Task: estimate the ML-r²SCAN result for BaHg2Te3Se2 (R3m, No. 160).
Answer: estimated band gap 0.49 eV